{"formula": "BrCa2O4P", "sg": "Pbcm, #57", "xc": "ML-r2SCAN", "static εr": 9.5}
{"formula": "V3Ge on ZnO(000-1)", "xc": "ML-r2SCAN", "interface energy per unit area [J/m2]": -1.16}